Estimated by a model fitted to DFT

{"formula": "Fm-3m ZrC(100) on C2/c LaNbO4(010)", "xc": "ML-estimated r2SCAN+rVV10", "remark": "this method failed a lab check: work of separation", "interface separation energy [J/m^2]": 0.76}